ML-DFT (r2SCAN) predicts that SrCa2MoO6 [R-3] has a conduction-band effective mass of 1.73 m₀.